ML estimates (not first-principles results)

ML-r2SCAN with HSE06 band edges run on ScB₁₂/CdTe(001) Schottky junction (remark: this method failed a lab check) finished: n-type SBH = 0.29 eV